Surrogate-model predictions

formula & theory & remark & work of separation [J m-2] \\
\hline
Fe (110) on V$_{2}$C (111) (ζ-Fe2N type) & surrogate r2SCAN+rVV10 & this method has passed no lab check, and failed one on pairs that react & 4.27 \\
I4/mcm Hf2Ge(211) on C2/c CaGa4O7(110) & surrogate r2SCAN+rVV10 & this method failed a lab check: work of separation & 2.28 \\
cubic LaZn (110)/rhombohedral B (01$\bar{1}$2) & surrogate r2SCAN+rVV10 & this method failed a lab check: work of separation & 3.27 \\
413 MAX phase AlTi$_{4}$N$_{3}$ (0001)/orthorhombic BaAg$_{2}$ (011) & surrogate r2SCAN+rVV10 & - & 2.22 \\
orthorhombic Ru$_{5}$Si$_{3}$ (010)/orthorhombic SiSe$_{2}$ (110) & surrogate r2SCAN+rVV10 & this method failed a lab check: work of separation & 1.19 \\
hexagonal NdGa$_{2}$ (0001)/D019 Ti$_{3}$Al (10$\bar{1}$0) & surrogate r2SCAN+rVV10 & - & 3.32 \\
monoclinic Pt$_{3}$Si (11$\bar{1}$)/hexagonal Sr (0001) & surrogate r2SCAN+rVV10 & - & 2.96 \\
hexagonal NbB$_{2}$ (0001)/hexagonal ScB$_{2}$ (0001) & surrogate r2SCAN+rVV10 & - & 8.22 \\
tetragonal Nb$_{3}$Si$_{2}$ (100)/body-centered cubic Ra (110) & surrogate r2SCAN+rVV10 & - & 1.39 \\
Pt$_{3}$Sn (111) on GeO$_{2}$ (110) (rutile structure) & surrogate r2SCAN+rVV10 & this method failed a lab check: a work of adhesion's change between two substrates & 0.86 \\
TiAl(101) on Si-ended RuSi(111) (caesium chloride structure) & surrogate r2SCAN+rVV10 & this method has passed no lab check, and failed one on pairs that react & 3.29 \\
Zn(0001) on CeO2(110) (fluorite structure) & surrogate r2SCAN+rVV10 & this method failed a lab check: a work of adhesion's change between two substrates & 1.31 \\